Learned estimates of DFT results for real and hypothetical materials.

amorphous Ge36Si6Se30S28 by an ML model of a learned potential → ρ 3.71 g/cm3
SnSb4Se7 (space group P21), (101) surface by ML-r2SCAN+rVV10 → E_surf 0.28 J/m2
CrSnTaO6 (space group P-31c) by ML-r2SCAN+U → shear modulus 113 GPa
NaCrSO (space group No. 24) by ML-r2SCAN and HSE06 → static relative permittivity 9.2